In place of calculations or measurements, all entries below give a machine-learned model's estimate of what the named method would yield. Some random noise has been added.

ML-r2SCAN dopant segregation energy (best interface site relative to the semiconductor interior, negative if the interface is preferred) for an interface between Na and Si(001) containing an extra Sc atom between lattice sites (remark: an idealized interface): -1.3 eV.
Method: ML-HSE06; property: binding energy (separated minus paired, all defects neutral); structure: α-quartz SiO2 with the F interstitial sitting right next to Sb on the O sublattice; value: 2.2 eV.
The short answer is that the ML-HSE06 complex binding energy (sum of the two neutral formation energies minus that of the neutral pair) for the 1NN complex of one H atom in place of a host P atom with an interstitial Co atom in zinc-blende InP is 1.6 eV.
For reference, the ML-r2SCAN minimum segregation energy (interface minus semiconductor interior, at the most favourable site) for substitutional P on the Si site in the interfacial region of YIn3/Si(110) (remark: an idealized interface) is -1.1 eV.
We consider interstitial Pt in the interfacial region of VGe2/Si(110) (remark: an idealized interface), for which the ML-r2SCAN best-site segregation energy (interface minus semiconductor interior) is -2.78 eV.
Our ML-r2SCAN+rVV10 estimate of the relaxed separation work for X2 oxyorthosilicate-type Y2SiO5(-111) covered first with a sheet density of 1.2e15 O atoms per cm² and then with Co(0001) (remark: this method failed a lab check: a work of adhesion's change between two substrates) is 0.8 J/m².
Entry for a single F interstitial at the interface of Pd2As (relaxed from COD 9012381) on Si(001) (remark: an idealized interface): ML-r2SCAN segregation energy (dopant energy at the best interface site minus that inside the semiconductor) = -0.7 eV.
Going by ML-HSE06, the interstitial-to-cluster binding energy for the Li interstitial trapped by a vacancy decorated with two Zn on adjacent substitutional sites in germanium (remark: all defects neutral) should be 1.5 eV.
Result for one B atom in place of a host Si atom at the boundary between SiGe(001) and a film of Ir2Si (remark: an idealized interface), ML-r2SCAN level, interfacial segregation energy (energy at the preferred interface site, taking the semiconductor interior as zero): -0.1 eV.
Within the ML-r2SCAN+rVV10 approximation, the impurity-modified work of separation for Au(111) on NbN(001) (rock salt structure) with P at an areal density of 11.3 nm^-2 where the two meet (remark: this method has passed no lab check, and failed one on pairs that react) takes the value 1.4 J/m².
Method: ML-HSE06; property: pair binding energy; structure: the Ta_i defect adjacent to the Li_i defect in bixbyite Sc2O3 (remark: all defects neutral); value: 0.24 eV.
When the nearest-neighbour configuration of an extra S atom between lattice sites and Li on the Ti sublattice in rutile TiO2 is treated with ML-HSE06, the complex binding energy (sum of the two neutral formation energies minus that of the neutral pair) is about 4.1 eV.
